Estimated by a model fitted to DFT

4H-SiC [P63mc], O_i interstitial beside a K interstitial / ML-predicted HSE06 / complex binding energy, K_i(+1) + O_i(0) → K_i–O_i(+1): 0.73 eV
HfZrO4 [Pc], nearest-neighbor pair of a Co_i interstitial and a La_Zr substitution, an ordered alloy / estimated HSE06 / defect-pair binding energy for La_Zr(-1) + Co_i(-1) → La_Zr–Co_i(-2): 0.26 eV
α-quartz SiO2, Ga on Si's site next to Sn on Si's site / ML-predicted HSE06 / reaction energy gain for Ga_Si(+1) + Sn_Si(0) → Ga_Si–Sn_Si(+1): 0.17 eV
h-BN [P63/mmc], C replacing a N atom next to an extra, interstitial Cu atom / estimated HSE06 / defect-pair binding energy for C_N(-1) + Cu_i(-1) → C_N–Cu_i(-2): -0.03 eV
wurtzite GaN, 1NN complex of substitutional Sn on the Ga site with interstitial N / ML-estimated HSE06 / E_B (neutral): 1.28 eV
β-Ga2O3, C_O-Ge_Ga pair / surrogate HSE06 / fixed-charge binding energy for C_O(-1) + Ge_Ga(+1) → C_O–Ge_Ga(0): 0.9 eV
theta-Al2O3, single Y atom replacing Al directly beside interstitial Cr / ML-HSE06 / binding energy associated with Y_Al(0) + Cr_i(0) → Y_Al–Cr_i(0): 0.43 eV